{"compound": "CoHf₂Nb", "space_group": "R-3m", "method": "ML-r²SCAN", "hydrostatic bulk modulus [GPa]": 136}
{"compound": "CeIrSi₃", "space_group": "I4mm", "method": "ML-r²SCAN", "hydrostatic bulk modulus [GPa]": 129}
{"compound": "Ni₁₅RhSn₃Tb₄W₉", "space_group": "R3m", "method": "ML-r²SCAN", "hydrostatic bulk modulus [GPa]": 194}
{"compound": "LaFeSi2SnRu5", "space_group": "Pmmn", "method": "ML-r²SCAN", "hydrostatic bulk modulus [GPa]": 176}
{"compound": "CrNb₄Si₃", "space_group": "I4/mcm", "method": "ML-r²SCAN", "hydrostatic bulk modulus [GPa]": 188}
{"compound": "InAsO3", "space_group": "I4/mcm", "method": "ML-r²SCAN+U", "hydrostatic bulk modulus [GPa]": 109}
{"compound": "C₃₀H₃₀N₂O₁₆Ca₂", "space_group": "P-1", "method": "ML-r²SCAN+rVV10", "hydrostatic bulk modulus [GPa]": 18}
{"compound": "AlY₂Zn", "space_group": "P4/mmm", "method": "ML-r²SCAN", "hydrostatic bulk modulus [GPa]": 66}
{"compound": "Ge₄P₃S", "space_group": "Pm", "method": "ML-r²SCAN+rVV10", "hydrostatic bulk modulus [GPa]": 32}
{"compound": "Cr₃O₂₄P₆Ti₄", "space_group": "P-1", "method": "ML-r²SCAN+U", "hydrostatic bulk modulus [GPa]": 120}
{"compound": "Ni3InO6", "space_group": "P-3m1", "method": "ML-r²SCAN+U", "hydrostatic bulk modulus [GPa]": 151}
{"compound": "Fe₂N₃O₉Pd", "space_group": "P-3m1", "method": "ML-r²SCAN+U", "hydrostatic bulk modulus [GPa]": 99}
{"compound": "CuGaRhZr", "space_group": "I-4m2", "method": "ML-r²SCAN", "hydrostatic bulk modulus [GPa]": 162}
{"compound": "Ga10H4Br4N2", "space_group": "P-1", "method": "ML-r²SCAN+rVV10", "hydrostatic bulk modulus [GPa]": 22}
{"compound": "Al₅Cu₂Mg", "space_group": "Immm", "method": "ML-r²SCAN", "hydrostatic bulk modulus [GPa]": 89}
{"compound": "As₉Co₂NpPd₂", "space_group": "Fm-3m", "method": "ML-r²SCAN", "hydrostatic bulk modulus [GPa]": 119}